Surrogate-model predictions for known or invented materials (not first-principles results)

## GeH2At2 (C2/m, no. 12)
ML-r2SCAN+rVV10 results
formation energy: -0.08 eV/atom

## HPO3 (P1)
ML-r2SCAN+D4 results
bulk modulus: 28.5 GPa

## amorphous La72Ca19C9 oxide
ML-DFT (r2SCAN) results
remark: a learned potential made the glass
static dielectric constant: 23.3

## intermetallic LaPdSn3 (Pmn2_1, no. 31)
ML-DFT (r2SCAN) results
bulk modulus: 71 GPa

## Ca2Al3In4Ga3Ag4 (P4/mmm, no. 123)
ML-DFT (r2SCAN) results
plasma frequency: 5.09 eV

## In3Be/amorphous SiO2 interface
ML-DFT (r2SCAN) results
remark: a learned potential made the glass; this method failed a lab check
effective work function: 3.93 eV

## Cd2Si3NiTe2Pt5Au2 (Pm, no. 6)
ML-DFT (r2SCAN) results
bulk modulus: 127 GPa

## beryllium indium gallium selenide (BeInGaSe4) (I-4, no. 82), temperature: 300 K
ML-DFT (r2SCAN) results
isotopically pure lattice thermal conductivity: 7.7 W/(m K)

## Tl2TeO6 (P321), (30-32) surface
ML-DFT (r2SCAN) results
surface energy: 0.96 J/m2

## AlAs1−xPx (x = 0.5625)/AlxGa1−xAs (x = 0.125) heterojunction, coherently strained to (001)-oriented GaP
ML-HSE06 + spin-orbit coupling results
remark: this method failed a lab check
electron barrier from the first layer into the second: 0.51 eV

## LiB2PN4(101) (I-42m, no. 121)
ML-DFT (r2SCAN) results
ionization potential: 4.94 eV

## Mo3Al/amorphous HfO2 interface
ML-DFT (r2SCAN) results
remark: a learned potential made the glass; this method failed a lab check
effective work function: 3.76 eV

## BaPtO3 (P63mc)
ML-DFT (r2SCAN) results
hole mass: 2.89 m_e

## triclinic HfZrO4(001) [baddeleyite (001)]/trigonal CaMg2N2(0001) heterojunction
ML-r2SCAN+rVV10 with HSE06 band edges results
valence offset (film less substrate): -2.95 eV

## MgCu2O3 (Pmmn)
ML-r2SCAN+U+rVV10 results
remark: without LO-TO splitting
highest zone-center phonon: 603 cm-1

## InTi/amorphous HfO2 interface, with 2 O/nm² at the interface
ML-DFT (r2SCAN) results
remark: a learned potential made the glass; this method failed a lab check
effective work function: 3.83 eV

## Hf2BN (P6_3/mmc, no. 194), N diffusion via vacancies, path: the easiest
ML-r2SCAN on a learned potential's paths results
migration barrier: 3.74 eV

## CaB2TeO6 (P1, no. 1)
ML-hybrid DFT (HSE06) results
predicted band gap: 4.83 eV

## amorphous Y42Si40Al18 oxynitride with 20% N
ML-hybrid DFT (HSE06) results
remark: a learned potential made the glass
predicted gap with tail states: 4.55 eV

## iron oxide (FeO2) (Pnnm, no. 58), O-site N (NO), in the growth limit that most favours this defect
ML-r2SCAN with HSE06 band edges results
remark: further charges may be stable
formation energy with Fermi level in mid gap: 3.72 eV

## lanthanum magnesium carbide (La3MgC7) (Cmcm, no. 63), (011) surface
ML-DFT (r2SCAN) results
work function: 2.54 eV

## cesium lithium magnesium phosphide (CsLi7Mg2P4) (P6_3/mmc, no. 194)
ML-r2SCAN+rVV10 results
shear modulus: 30.1 GPa

## Ca2NiSe2S4O15 (I41/amd)
ML-DFT (r2SCAN) results
electron effective mass: 13.2 m_e

## intermetallic Sr4VSn3 (Pmm2, no. 25)
ML-DFT (r2SCAN) results
plasma frequency: 1.32 eV